Machine-learning estimates, not calculations

formula & theory & separation work [J m⁻²] \\
\hline
InGaSb2(001) [zincblende (100)] on top of AgCl(100) & ML-estimated r²SCAN+rVV10 & 0.7 \\